Machine-learning estimates, not calculations

With estimated r²SCAN+rVV10, we obtain for FePd(001) (P4/mmm) on top of NaCl(100) (Fm-3m) (remark: this method failed a lab check: work of separation) a work of separation of 0.89 J/m². Calculations on V3B2(110) (P4/mbm) on top of ZnSb(010) (Pbca) with estimated r²SCAN+rVV10 (remark: this method failed a lab check: work of separation) yield a work of separation of 3.09 J/m². Calculations on Pm-3m SrZrO3(100) on Pnnm RuSb2(010) with estimated r²SCAN+rVV10 yield a work of separation of 0.63 J/m². With estimated r²SCAN+rVV10, we obtain for P63/mmc Zr3Al3C5(0001) on Fdd2 Y3Ge5(001) a work of separation of 2.16 J/m². With estimated r²SCAN+rVV10, we obtain for P3121 GeO2(10-11) on R-3c AlF3(11-20) a work of separation of 1.01 J/m². With estimated r²SCAN+rVV10, we obtain for VH2(111) (Fm-3m) on top of Nb5Ge3(101) (I4/mcm) a work of separation of 2.78 J/m². With estimated r²SCAN+rVV10, we obtain for Fm-3m CaF2(110) on Fm-3m SnTe(110) a work of separation of 0.34 J/m². Calculations on Ru4Si3(001) (Pnma) on top of OsAl2(001) (I4/mmm) with estimated r²SCAN+rVV10 (remark: this method failed a lab check: work of separation) yield a work of separation of 3.26 J/m². Calculations on Ta2Se3(10-1) (P21/m) on top of PtS(101) (P42/mmc) with estimated r²SCAN+rVV10 (remark: this method failed a lab check: work of separation) yield a work of separation of 0.56 J/m². With estimated r²SCAN+rVV10, we obtain for BiFeO3(11-20) (R3c) on top of YScO3(100) (Pnma) a work of separation of 2.81 J/m². With estimated r²SCAN+rVV10, we obtain for Pm-3m Ni3Ge(111) on Fm-3m Co(100) a work of separation of 3.97 J/m². Calculations on SrAg5(10-10) (P6/mmm) on top of Al(110) (Fm-3m) with estimated r²SCAN+rVV10 yield a work of separation of 1.84 J/m². With estimated r²SCAN+rVV10, we obtain for I41md TaAs(001) on Fm-3m Pt(100) a work of separation of 4.64 J/m². With estimated r²SCAN+rVV10, we obtain for Nb5Se4(110) (I4/m) on top of Sn(110) (I41/amd) a work of separation of 0.88 J/m². With estimated r²SCAN+rVV10, we obtain for P-62m Pd2Si(10-10) on I4/mcm Zr2Ni(101) a work of separation of 3.91 J/m². Calculations on Cu3Sn(021) (Pmmn) on top of YSi(010) (Cmcm) with estimated r²SCAN+rVV10 yield a work of separation of 2.36 J/m². With estimated r²SCAN+rVV10, we obtain for W(110) (Im-3m) on top of Sc2S3(001) (Fddd) (remark: this method failed a lab check: work of separation) a work of separation of 1.87 J/m². With estimated r²SCAN+rVV10, we obtain for Co2Al9(001) (P21/c) on top of LiTl(110) (Pm-3m) a work of separation of 1.68 J/m². With estimated r²SCAN+rVV10, we obtain for a RuAl(110) coating on MoO2(100) (remark: this method has passed no lab check, and failed one on pairs that react) a work of separation of 2.18 J/m². Calculations on VB2(10-12) (P6/mmm) on top of PbZrO3(001) (Pbam) with estimated r²SCAN+rVV10 (remark: this method failed a lab check: work of separation) yield a work of separation of 2.65 J/m². With estimated r²SCAN+rVV10, we obtain for TiO2(100) (P42/mnm) on top of PdS2(001) (Pbca) a work of separation of 0.26 J/m². Calculations on Ni3Sn4(001) (C2/m) on top of Nb(110) (Im-3m) with estimated r²SCAN+rVV10 yield a work of separation of 3.22 J/m². With estimated r²SCAN+rVV10, we obtain for PtCoO2(0001) (R-3m) on top of YAlO3(100) (Pnma) (remark: this method failed a lab check: work of separation) a work of separation of 2.7 J/m². With estimated r²SCAN+rVV10, we obtain for AlSb(100) (F-43m) on top of CsF(100) (Fm-3m) a work of separation of 0.77 J/m².